{"formula": "Rb3BiPa2O9", "sg": "P-3m1", "xc": "ML-r2SCAN meta-GGA", "CBM effective mass [m0]": 1.05}
{"formula": "P₁₃H₁₁Ge₃O₂S", "sg": "P1̄, triclinic", "xc": "ML-r2SCAN+rVV10", "CBM effective mass [m0]": 1.67}
{"formula": "Sn₄O₂S₃", "sg": "P1̄, triclinic", "xc": "ML-r2SCAN+rVV10", "CBM effective mass [m0]": 0.48}
{"formula": "AsMgSe₂", "sg": "Pnma, orthorhombic", "xc": "ML-r2SCAN+rVV10", "CBM effective mass [m0]": 0.45}
{"formula": "Nb2RhIrSn2", "sg": "Pm", "xc": "ML-r2SCAN meta-GGA", "CBM effective mass [m0]": 0.33}
{"formula": "NiCr₃O₆", "sg": "R3, rhombohedral", "xc": "ML-r2SCAN+U", "CBM effective mass [m0]": 7.7}
{"formula": "GeGa2As3", "sg": "C2/m", "xc": "ML-r2SCAN+rVV10", "CBM effective mass [m0]": 0.161}
{"formula": "Na₁₂Tl₁₈Se₅I₂₀", "sg": "P4/mnc, tetragonal", "xc": "ML-r2SCAN+rVV10", "CBM effective mass [m0]": 0.38}
{"formula": "KRaEuWO₆", "sg": "F4̄3m, cubic", "xc": "ML-r2SCAN meta-GGA", "CBM effective mass [m0]": 4.7}
{"formula": "Rb₂In₂SeO₆", "sg": "I2₁2₁2₁, orthorhombic", "xc": "ML-r2SCAN meta-GGA", "CBM effective mass [m0]": 0.89}
{"formula": "Cs₃ZrF₇", "sg": "Cm, monoclinic", "xc": "ML-r2SCAN meta-GGA", "CBM effective mass [m0]": 0.61}
{"formula": "C₁₆H₁₇ClN₂O₃", "sg": "P1̄, triclinic", "xc": "ML-r2SCAN meta-GGA", "CBM effective mass [m0]": 8.2}
{"formula": "Rb₂PtTeO₆", "sg": "P3̄m1, trigonal", "xc": "ML-r2SCAN meta-GGA", "CBM effective mass [m0]": 2.8}
{"formula": "Sr₂HoTaO₆", "sg": "Fm3̄m, cubic", "xc": "ML-r2SCAN+U", "CBM effective mass [m0]": 0.69}
{"formula": "Pt₁₅OsSe₁₆", "sg": "Fmm2, orthorhombic", "xc": "ML-r2SCAN, without spin-orbit coupling, over all directions", "CBM effective mass [m0]": 0.82}
{"formula": "AgBa3NbS6", "sg": "R-3c", "xc": "ML-r2SCAN+rVV10", "CBM effective mass [m0]": 0.91}
{"formula": "Co₃Pt₄O₈Cl₆", "sg": "P3̄, trigonal", "xc": "ML-r2SCAN+U", "CBM effective mass [m0]": 2.52}
{"formula": "KVCl2F2", "sg": "P21", "xc": "ML-r2SCAN+U+rVV10", "CBM effective mass [m0]": 21.7}
{"formula": "GdLu₂H₃O₃", "sg": "Pnma, orthorhombic", "xc": "ML-r2SCAN meta-GGA", "CBM effective mass [m0]": 2.18}
{"formula": "Sr₃CaI₈", "sg": "R3̄m, rhombohedral", "xc": "ML-r2SCAN+rVV10", "CBM effective mass [m0]": 0.66}
{"formula": "KDy₂Cl₇", "sg": "Pnma, orthorhombic", "xc": "ML-r2SCAN+rVV10", "CBM effective mass [m0]": 2.14}
{"formula": "C₁₈H₁₆Cl₂N₂O₂", "sg": "P1̄, triclinic", "xc": "ML-r2SCAN+rVV10", "CBM effective mass [m0]": 5.6}
{"formula": "Ba₈Zr₇TiO₂₄", "sg": "Pm3̄m, cubic", "xc": "ML-r2SCAN meta-GGA", "CBM effective mass [m0]": 0.83}
{"formula": "In₂CrPuO₈", "sg": "Cmmm, orthorhombic", "xc": "ML-r2SCAN meta-GGA", "CBM effective mass [m0]": 2.9}